Formula	Space group	Theory	Result
(01-12)-oriented Ce1 N3 Y2 surface	P-3m1, no. 164	ML-r2SCAN	electron work function 1.84 eV
Cu1 F9 Fe2	C2, no. 5	ML-r²SCAN+U and HSE06	low-frequency dielectric constant 8.5